Estimated by a model fitted to DFT

Y(0001) on top of rock salt-type LiCl(110)
functional: ML-predicted r2SCAN+rVV10
remark: this method failed a lab check: a work of adhesion's change between two substrates
work of separation: 0.73 J/m²

orthorhombic Cu2ZnSiS4(010)/cubic Rb2PtCl6(111) interface
functional: ML-predicted r2SCAN+rVV10
work of separation: 0.39 J/m²